Task: estimate the ML-r²SCAN result for tetragonal intermetallic CeNi$_{12}$ [I$\bar{4}$m2].
Answer: imaginary dielectric function ε$_{2}$(633 nm) 25

Q: What does ML-r²SCAN give for orthorhombic intermetallic ScRhGa$_{2}$ [Cmcm]?
A: The longitudinal wave velocity is 4.8 km s⁻¹.